# Neural-network predictions for known or invented materials (not first-principles results)

Compound & Functional & Remark & Reversible work per unit area to separate the interface into two free surfaces [J/m²] \\
\hline
Pt(001) on TiC(110) (rock salt structure) & ML-r²SCAN+rVV10 & this method failed a lab check & 5.03 \\
CuZn (110) deposited on Ca-terminated orthorhombic perovskite-type CaTiO3 (010) & ML-r²SCAN+rVV10 & this method failed a lab check & 0.89 \\
Ru (0001) deposited on anti-CdI2-type Ta2C (0001) & ML-r²SCAN+rVV10 & this method failed a lab check & 6.15 \\
Ir (111) deposited on SnO2-terminated cubic perovskite-type BaSnO3 (001) & ML-r²SCAN+rVV10 & this method failed a lab check & 1.93 \\
CuPd (110) deposited on S-terminated 211 MAX-type Ti2SC (0001) & ML-r²SCAN+rVV10 & this method failed a lab check & 2.05 \\
CoAl (110) deposited on Si-terminated W5Si3-type W5Si3 (110) & ML-r²SCAN+rVV10 & this method failed a lab check & 3.46 \\
Sb (0001) deposited on rutile-type RuO2 (110) & ML-r²SCAN+rVV10 & this method failed a lab check & 1.21 \\
Ce(001) on LiYF4(112) (scheelite structure) & ML-r²SCAN+rVV10 & this method failed a lab check & 0.71 \\
Fe (110) deposited on cubic perovskite-type KMgF3 (110) & ML-r²SCAN+rVV10 & this method failed a lab check & 0.76 \\
Os (0001) deposited on S-terminated 211 MAX-type Ti2SC (0001) & ML-r²SCAN+rVV10 & this method failed a lab check & 2.41 \\
Pt (001) deposited on anti-rutile-type Ti2N (101) & ML-r²SCAN+rVV10 & this method failed a lab check & 4.74 \\
TiN (001) deposited on Sn-terminated 211 MAX-type Zr2SnC (0001) & ML-r²SCAN+rVV10 & this method failed a lab check & 1.56 \\
Ni(001) on Ti-ended TiB2(0001) (aluminium diboride structure) & ML-r²SCAN+rVV10 & this method failed a lab check & 5.72 \\
La (001) deposited on rock salt-type ZrN (001) & ML-r²SCAN+rVV10 & this method failed a lab check & 1.84 \\
Al (001) deposited on TiSi-terminated Mn5Si3-type Ti5Si3 (10−11) & ML-r²SCAN+rVV10 & this method failed a lab check & 2.72 \\
RuAl(110) on Ca-ended CaZrO3(010) (orthorhombic perovskite structure) & ML-r²SCAN+rVV10 & this method failed a lab check & 1.22 \\
Ce (111) deposited on N-terminated δ-MoN-type MoN (11−20) & ML-r²SCAN+rVV10 & this method failed a lab check & 3.41 \\
Sn (100) deposited on Ca-terminated orthorhombic perovskite-type CaSnO3 (010) & ML-r²SCAN+rVV10 & this method failed a lab check & 0.64 \\
CuPd (110) deposited on Ti-terminated Mn5Si3-type Ti5Si3 (0001) & ML-r²SCAN+rVV10 & this method failed a lab check & 3.96 \\
CuPd (110) deposited on aluminium diboride-type ScB2 (10−11) & ML-r²SCAN+rVV10 & this method failed a lab check & 3.53 \\
Al (001) deposited on CrB-type YSi (010) & ML-r²SCAN+rVV10 & this method failed a lab check & 1.96 \\
In (101) deposited on thortveitite-type Sc2Si2O7 (111) & ML-r²SCAN+rVV10 & this method failed a lab check & 0.43 \\
Nb (110) deposited on scheelite-type SrMoO4 (001) & ML-r²SCAN+rVV10 & this method failed a lab check & 1.94 \\
Pb (001) deposited on FeSi-type RhSi (001) & ML-r²SCAN+rVV10 & this method failed a lab check & 1.35 \\